# Neural-network predictions for known or invented materials (not calculations)

PtSnSe(100) surface [#29], from the bulk band edges
functional: ML-r2SCAN meta-GGA
valence band maximum below the vacuum level: 5.26 eV

P2S3 [P-1], (010) surface, from the bulk band edges
functional: ML-r2SCAN+rVV10
valence band maximum below the vacuum level: 6.08 eV

CaBiO2Br(010) surface [#63], from the bulk band edges
functional: ML-HSE06 hybrid DFT
valence band maximum below the vacuum level: 7.04 eV

PtMoO5(10-3) surface [#4], from the bulk band edges
functional: ML-r2SCAN meta-GGA
valence band maximum below the vacuum level: 7.61 eV

GdSc15O24(101) surface [#6], from the bulk band edges
functional: ML-r2SCAN meta-GGA
valence band maximum below the vacuum level: 6.48 eV

TmAgW2O8 [C2/m], (11-3) surface, from the bulk band edges
functional: ML-r2SCAN meta-GGA
remark: 4f levels left out
valence band maximum below the vacuum level: 7.15 eV

Rb3YCl6 [C2/c], (001) surface, from the bulk band edges
functional: ML-HSE06 hybrid DFT
valence band maximum below the vacuum level: 7.43 eV

CoSiO4(121) surface [#82], from the bulk band edges
functional: ML-r2SCAN meta-GGA
valence band maximum below the vacuum level: 8.52 eV